Machine-learning estimates, not calculations

According to ML-r2SCAN+rVV10, the HfTe2 (0001)/ZnWO4 (010) interface (remark: this method failed a lab check: work of separation) has an interfacial work of separation of 0.34 J m⁻².
According to ML-r2SCAN+rVV10, the YRh2 (111)/CoSi2 (110) interface has an interfacial work of separation of 3.42 J m⁻².
According to ML-r2SCAN+rVV10, the InF3 (0001)/FeAs2 (010) interface has an interfacial work of separation of 0.36 J m⁻².
According to ML-r2SCAN+rVV10, the tetragonal MoO2 (101)/YSi (001) interface has an interfacial work of separation of 2.18 J m⁻².
At the ML-r2SCAN+rVV10 level, the Au (110)/SrPd2 (110) interface shows an interfacial work of separation of 2.5 J m⁻².
At the ML-r2SCAN+rVV10 level, R-3 Te4O9(0001) on Pnma SnSe(100) shows an interfacial work of separation of 0.37 J m⁻².
At the ML-r2SCAN+rVV10 level, the hexagonal MoTe2 (0001)/HfGeO4 (112) interface shows an interfacial work of separation of 0.52 J m⁻².
According to ML-r2SCAN+rVV10, the ScAs (100)/SrS2 (001) interface (remark: this method failed a lab check: work of separation) has an interfacial work of separation of 0.99 J m⁻².
According to ML-r2SCAN+rVV10, Ir (001) on CaWO4 (112) (remark: this method failed a lab check: a work of adhesion's change between two substrates) has an interfacial work of separation of 0.99 J m⁻².
According to ML-r2SCAN+rVV10, the HgIn (01-12)/MgNb2O6 (100) interface (remark: this method failed a lab check: work of separation) has an interfacial work of separation of 0.97 J m⁻².
At the ML-r2SCAN+rVV10 level, the Sb2Te (0001)/BeSe (111)A interface (remark: this method failed a lab check: work of separation) shows an interfacial work of separation of 0.29 J m⁻².
At the ML-r2SCAN+rVV10 level, P63/mmc PdTe(10-11) on Pnma PdGe(111) shows an interfacial work of separation of 1.8 J m⁻².
According to ML-r2SCAN+rVV10, P42/n Zr3Si(100) on Fm-3m Al(100) has an interfacial work of separation of 3.15 J m⁻².
At the ML-r2SCAN+rVV10 level, the Ta2Ni (101)/Pd2B (010) interface shows an interfacial work of separation of 4.55 J m⁻².
At the ML-r2SCAN+rVV10 level, the LaRh2 (111)/MgAg (111) interface shows an interfacial work of separation of 2.43 J m⁻².
According to ML-r2SCAN+rVV10, the RbLaO2 (10-14)/K3OI (100) interface has an interfacial work of separation of 0.83 J m⁻².